Estimated by a model fitted to DFT

{"compound": "w-AlN", "system": "K_i defect with one K atom in an interstitial position as its nearest neighbour", "method": "ML-estimated HSE06", "remark": "shallow levels aren't counted", "+2/0 charge-state transition energy above the VBM [eV]": 4.72}
{"compound": "CuAu-type InGaAs2", "system": "Hf in place of one In atom beside Be at a Ga site, an ordered alloy", "method": "ML-HSE06", "neutral complex dissociation energy [eV]": 0.88}